All values below are estimates from a machine-learned model of what the named method would give, not calculations or measurements. Some random noise has been added.

Note that the ML-predicted HSE06 trapping energy (energy released when the neutral cluster binds one more neutral interstitial) for the defect in Si made by adding an interstitial zinc atom to a vacancy decorated with three As on adjacent substitutional sites is 4.4 eV.
Turning to the O-Au pair (O_As–Au_i) in zinc-blende AlAs (No. 216), the ML-predicted HSE06 association energy (neutral pair from neutral constituents, energy cost of separating the pair) amounts to 2.0 eV.
For Ti(0001) bonded to SnO2(110) with an amount of oxygen equivalent to 0.17 ML in between (remark: this method failed a lab check: a work of adhesion's change between two substrates), the work of separation after relaxation expected from ML-predicted r²SCAN+rVV10 is 5.9 J/m2.
Using ML-predicted r2SCAN, we find that the segregation energy (final minus initial energy as the dopant leaves the semiconductor interior for the best interface site) for the Pt2Si/Si(110) interface with one antimony atom in place of a host Si atom (remark: an idealized interface) is -1.17 eV.
Density functional theory with ML-predicted HSE06 puts the association energy (> 0 is attractive) for neutral defects for interstitial Cr next to interstitial Pd in beta-Si3N4 (P63/m) at 1.83 eV.
ML-predicted r2SCAN | a layer of Co(0001) on a substrate of MgGa2O4(001) with an amount of hydrogen equivalent to 1/2 ML sandwiched between them (remark: not checked against measurements) | relaxed work of separation (impurity left on the energetically preferred surface) | about 0.35 J/m2
Our ML-predicted r2SCAN estimate of the segregation energy (dopant energy at the best interface site minus that inside the semiconductor) for the hydrogen interstitial sitting between the BaSi6 film and the Si(001) surface (remark: an idealized interface) is about -1.45 eV.
For CoAl(110)/ε-TaN-structured TaN(11-20) with 1.0e15 atoms/cm² of carbon between film and substrate (remark: this method has passed no lab check, and failed one on pairs that react), the relaxed work of separation at the ML-predicted r²SCAN+rVV10 level of theory is 1.5 J/m2.
Note on V2C(110) coated with TiN(001), with titanium at 4.6 atoms per nm² at the boundary (remark: not checked against measurements): relaxed work of separation with ML-predicted r2SCAN is 2.1 J/m2.
With ML-predicted r2SCAN, the dopant segregation energy (positive if the dopant prefers the semiconductor interior to every interface site) for interstitial oxygen at the interface of Ge(001) with an overlayer of ZrGe (remark: an idealized interface) is -2.33 eV.
This section concerns interstitial Ag next to interstitial Ru in zinc-blende AlAs (F-43m), whose binding energy of the complex (neutral defects, isolated defects minus complex) in ML-predicted HSE06 is 0.6 eV.
With ML-predicted HSE06, the binding energy of the complex (positive means attraction) for neutral pair from neutral constituents for Cd substituting for N neighboring vanadium substituting for N in sinoite (disilicon dinitride oxide) is 1.0 eV.
For reference, the ML-predicted HSE06 binding energy of the complex (neutral pair from neutral constituents, positive = bound) for O_i–Nb_i in Si is 0.3 eV.
Turning to the vanadium interstitial at an interface site in the PtGe/Si(001) stack (remark: an idealized interface), the ML-predicted r2SCAN segregation energy per atom (most stable interface position minus a position inside the semiconductor) amounts to -2.5 eV.
[ML-predicted HSE06] The association energy (positive means attraction) for neutral pair from neutral constituents for substitutional Cr on the Cd site neighboring an Al interstitial in CdTe is 0.9 eV.
Based on ML-predicted HSE06, the binding energy (positive if they attract) (between neutral defects) for the B_i–F_O center in rutile TiO2 is estimated at -0.3 eV.
The total association energy (energy released when the vacancy and all dopants come together, all species neutral) that ML-predicted HSE06 assigns to a vacancy with two C and two As on neighbouring lattice sites in diamond-cubic Ge (Fd-3m) is 3.3 eV.
